crystal  symmetry  system  method  remark  result
SrMoF₆  R-3  (3-2-12) face, from the bulk band edges  ML-r²SCAN+U  -  VBM depth below vacuum 6.92 eV
amorphous 53SiO₂-36.5TiO₂-10.5Ta₂O₅ (mol%)  -  -  ML-r²SCAN with HSE06's shift  a learned potential made the glass; this method failed a lab check  predicted Tauc-plot optical bandgap 4.58 eV
MgAu2F8  P21/c  Fe on Mg's site, in the growth that favours it most  ML-r²SCAN with HSE06 band edges  further charges may be stable  defect formation energy at mid-gap 0.70 eV
Sn  I4₁/amd  dilute Ag dopant  ML-r²SCAN  -  solution enthalpy referenced to the pure solute element 0.42 eV
AgInGeSe₄  I-4  -  ML-r²SCAN and r²SCAN+rVV10  -  static dielectric constant κ 10.4
Ge(111) contacted by RhGa  -  -  ML-r²SCAN with HSE06 band edges  this method failed a lab check  Schottky barrier height for electrons 0.65 eV
amorphous SiO₂–HfO₂ dielectric stack incorporating a layer of Zr–Ba–O with cation fractions of 75% Zr and 25% Ba  -  -  ML-r²SCAN  a learned potential made the glass; this method failed a lab check; the HfO2 is largely crystalline  threshold voltage shift -0.530 V
K₂₈Li₅Zn₇AgAs₁₆  P-42c  -  ML-GW (G₀W₀@r²SCAN)  -  predicted Eg 1.69 eV
LaYRhCu  Amm2  -  ML-r²SCAN  -  predicted Eg 0.00 eV
interface of Hg₀.₅₆₂₅Zn₀.₃₇₅Mg₀.₀₆₂₅S₀.₆₂₅Se₀.₁₂₅Te₀.₂₅ with InₓAl₁₋ₓAs (x = 0.1875), pseudomorphic on Zn₀.₃₇₅Cd₀.₆₂₅Se(001)  -  -  ML-HSE06+SOC  this method failed a lab check  barrier height for electrons going from Hg₀.₅₆₂₅Zn₀.₃₇₅Mg₀.₀₆₂₅S₀.₆₂₅Se₀.₁₂₅Te₀.₂₅ to In₀.₁₈₇₅Al₀.₈₁₂₅As 1.06 eV
Cs₂Mg₄SiF₁₄  C2/m  -  ML-HSE06  -  predicted Eg 9.03 eV
Nb  Im-3m  dilute Cu dopant  ML-r²SCAN  -  solution enthalpy referenced to the pure solute element 0.46 eV
C₈H₆BrF₃P₂O₄  P-1  -  ML-r²SCAN+rVV10  -  hole effective mass 8.3 m₀
cubic BaSnO₃(100) with an orthorhombic InOF(011) overlayer  -  -  ML-r²SCAN+rVV10 with HSE06 band edges  -  barrier height for holes going from InOF to BaSnO₃ -0.62 eV
La₆PSi₂  P-4m2  -  ML-r²SCAN  -  K0 48.6 GPa
Cu₂HfTe₂Se  P-4m2  -  ML-HSE06  -  predicted Eg 1.53 eV
GaGeSBr  P31m  Ga antisite on the S site (Ga_S)  ML-HSE06  further charges may be stable  (0/-1) thermodynamic transition level above the valence band edge 0.76 eV
interface of Ca₀.₅Pb₀.₅Zr₀.₇₅Hf₀.₂₅O₃ with CaTiO₃, pseudomorphic on NaTa₀.₂₅Nb₀.₇₅O₃(001)  -  -  an ML model of a dielectric-dependent hybrid+SOC  this method failed a lab check  barrier height for electrons going from Ca₀.₅Pb₀.₅Zr₀.₇₅Hf₀.₂₅O₃ to CaTiO₃ -1.58 eV
Zn₃TeSe₂  P3₁  -  ML-r²SCAN+rVV10  -  K0 61 GPa
Ba2In6MoWO17  Pnma  -  ML-r²SCAN  -  electronic part of the relative permittivity (εel) 4.63
amorphous Sn56Ta44 oxide  -  -  ML-r²SCAN  a learned potential made the glass  static relative permittivity 16.0
BiSrF6  P-31c  -  ML-r²SCAN  -  electron band mass 2.03 m₀
crystalline MoNi/a-Al₂O₃  -  -  ML-r²SCAN  a learned potential made the glass  unrelaxed Wad 2.27 J/m²
crystalline IrNi/a-ZrO₂  -  -  ML-r²SCAN  a learned potential made the glass; this method failed a lab check  effective work function 4.80 eV